orthorhombic Cu4GaAlBa2SiSb (No. 44) by ML-r2SCAN → E_form -0.37 eV atom⁻¹
monoclinic Be2ZnSe3 (No. 9) by ML-r2SCAN+rVV10 → hole effective mass m_p* 0.62 m0
LiF(100)/Cu2ZnSiTe4(001) by ML-r2SCAN+rVV10 with HSE06 band edges → valence band step from the substrate to the film -5.43 eV
cubic SnCa6O8 (No. 225) by ML-r2SCAN, quasi-harmonic to first order → r2SCAN-calculated average linear thermal expansivity at T = 300 K 10.6 10⁻⁶/K
orthorhombic In2IrSr (No. 63), (010)-oriented surface by ML-r2SCAN → vacuum work function 2.42 eV
triclinic C13H10N2O4 (No. 2) by ML-r2SCAN (remark: without LO-TO splitting) → ω_max(Γ) 3219 1/cm
Na4GeO4 (P42/n) by ML-r2SCAN → total (electronic + ionic) dielectric constant 6.28
triclinic WTe7Se24 (No. 2) by ML-r2SCAN → bulk modulus B 13.4 GPa
tetragonal Ga2Au2La (No. 129) by ML-r2SCAN → plasma frequency ω_p 4.85 eV
rhombohedral V3Y2La3Sb2S18 (No. 148), at 300 K by ML-r2SCAN+rVV10 → κ_lat without phonon-isotope scattering 0.78 W/m·K
cubic Zn3Ag (No. 221), paired Zn-on-Ag and Ag-on-Zn antisites, charge: 0 by ML-r2SCAN → total energy change on exchanging the positions of two nearby atoms 0.11 eV
BeCu on Ge(110) by ML-r2SCAN with HSE06 band edges (remark: this method failed a lab check) → n-type Schottky barrier 0.51 eV
orthorhombic CoHf (No. 62), paired Co-on-Hf and Hf-on-Co antisites, charge: 0 by ML-r2SCAN → total energy change on exchanging the positions of two nearby atoms 3.54 eV
Ba4Mn3HfO12 (R-3m), at 300 K by ML-r2SCAN+U → κ_lat without phonon-isotope scattering 5.7 W/m·K
amorphous Cu75Bi25 oxide by ML-r2SCAN (remark: a learned potential made the glass) → ε(0) 17.5
BaCa2MnPBrF4 (P4/nmm) by ML-r2SCAN → bulk modulus B 55 GPa
Sr on N-terminated diamond(001) by ML-r2SCAN with HSE06 band edges (remark: this method failed a lab check) → n-type Schottky barrier 3.26 eV
Ca3ZnSi4Ni4Ag (P4/mmm), neutral Ca vacancy, Ca-rich by ML-r2SCAN → energy of formation 3.14 eV
GaSb/GaAs0.75P0.25 interface, coherently strained to (110)-oriented InP by ML-HSE06 with spin–orbit coupling (remark: this method failed a lab check) → conduction band step from the first layer to the second layer -0.52 eV
P4/nmm NdOCl(001) on Immm Sr2PdO3(001) by ML-r2SCAN+rVV10 (remark: this method failed a lab check) → work of separation 0.39 J m-2
a-Si0.86B0.14O0.96N0.64 by ML-r2SCAN (remark: a learned potential made the glass) → ε(0) 5.29
monoclinic NbCuRb2Te4 (No. 5), (001)-oriented surface by ML-r2SCAN+rVV10 → surface formation energy 0.19 J m-2
a-Bi2O3–Nb2O5 (60 mol% Bi2O3, 40 mol% Nb2O5) by ML-r2SCAN with HSE06's shift (remark: a learned potential made the glass; this method failed a lab check) → predicted Tauc gap energy E_T 3.66 eV
cubic ordered Ga0.75Al0.25As (No. 215), (110)-oriented surface by ML-r2SCAN → E_vac − E_VBM 5.31 eV